Machine-learning estimates, not calculations

We ran estimated HSE06 on Sc on Hf's site next to interstitial Cr in HfO2 (space group Pca21) (remark: shallow levels aren't counted) and found that its ε(2-/-) − Ev is 5.17 eV.